Surrogate-model predictions

Crystal, Functional, Remark, Work of separation [J/m²]
Pm-3m SmRh(110) on I-4 Ni3P(110), ML-r2SCAN+rVV10, -, 2.79
TiSi2(111) (Fddd) covered by tetragonal Mo5Ge3(110), ML-r2SCAN+rVV10, -, 3.68
tetragonal MnPd(001) covered by orthorhombic ZrPtGe(001), ML-r2SCAN+rVV10, -, 3.83
R32 Ni3S2(01-12) on I-42d CaGeN2(001), ML-r2SCAN+rVV10, this method failed a lab check: work of separation, 2.14
cubic AlP(111)B covered by full-Heusler Co2FeAl(111), ML-r2SCAN+rVV10, this method failed a lab check: work of separation, 3.14
Ba(110) deposited on ZnTiO3(0001), ML-r2SCAN+rVV10, this method failed a lab check: a work of adhesion's change between two substrates, 1.76
Pm-3m TiRu(110) on Pbcn FeAl3Si2(110), ML-r2SCAN+rVV10, -, 3.77
cubic K2SnCl6(110) covered by cubic Mo3Ga(110), ML-r2SCAN+rVV10, this method failed a lab check: work of separation, 1.78
cubic GaN(110) covered by α-Ga(001), ML-r2SCAN+rVV10, this method failed a lab check: work of separation, 1.81
hexagonal Hf(10-10) covered by hexagonal WC(11-20), ML-r2SCAN+rVV10, -, 6
TiSi2(001) (Fddd) covered by orthorhombic perovskite SrNbO3(010), ML-r2SCAN+rVV10, -, 2.53
double perovskite Ca3WO6(010) covered by orthorhombic SrSnO3(001), ML-r2SCAN+rVV10, -, 2.75
Pm-3m AuZn(110) on P-3m1 Ta2C(01-11), ML-r2SCAN+rVV10, -, 2.79
Immm CsO(010) on F-43m GaSb(111)A, ML-r2SCAN+rVV10, -, 0.73
cubic ZrRu(111) covered by hexagonal NiAs(10-10), ML-r2SCAN+rVV10, -, 3.49
P63/mmc Ti2InN(0001) on R-3m RbErO2(0001), ML-r2SCAN+rVV10, this method failed a lab check: work of separation, 0.43
Pm-3m NdCd(110) on Fd-3m Si(111), ML-r2SCAN+rVV10, this method failed a lab check: work of separation, 2.53
Pm-3m ScAl3(110) on Fm-3m VN(100), ML-r2SCAN+rVV10, -, 2.32
tetragonal CuGaTe2(110) covered by trigonal Te(10-10), ML-r2SCAN+rVV10, -, 0.41
trigonal HfTe2(0001) covered by hexagonal NbSi2(10-11), ML-r2SCAN+rVV10, -, 0.73
Fm-3m RbI(110) on P63/mmc SrIn2P2(0001), ML-r2SCAN+rVV10, -, 0.5
α-CaF2(110) covered by tetragonal AlInP2(112) [zincblende (110)], ML-r2SCAN+rVV10, -, 1.07
cubic SrN2O6(110) covered by cubic YMg(110), ML-r2SCAN+rVV10, this method failed a lab check: work of separation, 3.32
monoclinic Sr2Ru3O10(100) covered by tetragonal TaP(001), ML-r2SCAN+rVV10, -, 4.18